Predictions of a model fitted to DFT for known or invented materials (not simulated directly)

- Nb8Ra5Ba5O30 (P321, #150): ML-r²SCAN electronic polarisability 77 Å³ per formula unit
- O14H24Cl12MnN8Nb6 (Fm-3m, #225): ML-HSE06 electronic polarisability 60.1 Å³ per formula unit
- lutetium orthosilicate (C2/c, #15): ML-r2SCAN and HSE06 electronic polarisability 10.5 Å³ per formula unit
- Bi2SmO4F (P4/mmm, #123): ML-HSE06 electronic polarisability 17.0 Å³ per formula unit
- Ca5MgTe6 (C2/m, #12): ML-HSE06 electronic polarisability 58.1 Å³ per formula unit
- Bi6TeSe12 (R-3, #148): ML-HSE06 electronic polarisability 85 Å³ per formula unit
- ScKCaF6 (P4_2nm, #102): ML-HSE06 electronic polarisability 8.4 Å³ per formula unit
- Cd2P3Na (C2/c, #15): ML-r²SCAN electronic polarisability 22.1 Å³ per formula unit
- Ba3SnS4 (Pmm2): ML-HSE06 electronic polarisability 36.4 Å³ per formula unit
- UMn2TeO7 (Pc, #7): ML-HSE06 electronic polarisability 19.0 Å³ per formula unit
- BiSb3O6 (P-1, #2): ML-r²SCAN electronic polarisability 23.6 Å³ per formula unit
- In6RaO11 (C2/c, #15): ML-r²SCAN electronic polarisability 34.3 Å³ per formula unit
- Y2SnSe4 (Pnma): ML-HSE06 electronic polarisability 33.0 Å³ per formula unit
- V2InO7 (P2_1, #4): ML-HSE06 electronic polarisability 19.7 Å³ per formula unit
- Sr3Sb6Si4O26 (P3, #143): ML-HSE06 electronic polarisability 45.1 Å³ per formula unit
- Hf4Ca3BaO12 (Pm, #6): ML-r²SCAN electronic polarisability 32.3 Å³ per formula unit